Estimates, from a fitted model

For each compound: ML-estimated band gap [electronvolts]; ML-estimated bulk modulus [gigapascals]
Tl3B0.95Sb0.05S3 is 1.81 19.7
VNH2 is 1.67 93
AgNb3(WO6)2 is 1.92 198
Ta0.1Nb0.9Br3 [Pmmn] is 0.58 18.1
FeMo3Se4 is 0.61 59
AlN0.8As0.2 is 3.56 161
Be0.75Mg3.25Sb3 is 0.75 42.2
SrLuAgSe3 [Cmcm] is 2.18 52
Cs2As2PdO7 is 2.44 27.3
Ba3Nd2O6 is 4.30 88
Al0.022CrCd0.967FeSe4 is 0.92 53
Te4Ir2O11 is 2.33 52
In0.4Rh0.6CuS2 is 1.08 83
Ba4V2(Se2O7)3 is 2.89 42.0
KMg4As3 is 1.44 33.9
In4ZnP4S is 1.55 68
BaSe2Bi2F4 is 1.69 43.7
Cu1.73Ag0.27ZnSnS4 is 1.49 69
BaAg2Se2 is 1.63 46.9
SmMg2InTe5 is 1.26 34.1
GeSb2Te0.2Se3.8 is 0.77 38.9
Ga4HgSb4Se is 0.52 56
Al3GaH12 is 4.59 25.5
Cu6Si2Se7 is 1.63 78
La2Sn2Se7 is 0.90 52
CdGa2GeSe6 is 2.32 39.7
Na2Ga1.9Al0.1SnS6 is 2.75 24.5
NiBiOF2 [Cmcm] is 2.94 99
Cd0.99Ni0.01S is 2.47 61
CoBO3 is 2.34 198
Ba0.35Sr1.65ZnWO6 is 3.63 137
YbMnO2.25Te0.75 is 1.27 91